Estimated by a model fitted to DFT

{"compound": "rutile TiO2", "system": "nearest-neighbour pair of the Sb-on-Ti substitution and substitutional Y on the Ti site", "method": "surrogate HSE06", "E_B (neutral) [eV]": 2.76}
{"compound": "SiC", "space_group": "P63mc", "system": "interstitial Nb atom in the +1 charge state, 4H", "method": "ML-predicted r2SCAN", "long-range migration barrier [eV]": 2.95}
{"compound": "orthorhombic Si2N2O", "system": "nearest-neighbour pair of Ba at a site normally held by Si and Al on the Si sublattice", "method": "estimated HSE06", "energy released by the reaction Al_Si(-1) + Ba_Si(-1) → Al_Si–Ba_Si(-2) [eV]": -0.2}
{"compound": "monoclinic ZrO2", "system": "Sb_Zr–V_Zr pair in charge state -3", "method": "ML-predicted r2SCAN", "migration barrier [eV]": 2.67}
{"compound": "GaN", "system": "+3 state of interstitially diffusing Pd, wurtzite", "method": "ML-estimated r2SCAN", "rate-limiting migration barrier [eV]": 1.21}
{"compound": "HfZrO4", "space_group": "Pc", "system": "nearest-neighbor pair of the oxygen vacancy and lutetium in place of one zirconium atom, an ordered alloy", "method": "ML-HSE06", "binding energy (positive if they attract) (Fermi level at the host's own trapped hole's level) [eV]": 0.3}
{"compound": "β-Ga2O3", "system": "Ga_i-Li_i complex", "method": "surrogate HSE06", "pair binding energy at total charge +2 [eV]": -0.13}
{"compound": "GaP", "space_group": "F-43m", "system": "migration of interstitial Pd, zinc-blende, charge 0", "method": "ML-predicted r2SCAN", "rate-limiting migration barrier [eV]": 0.47}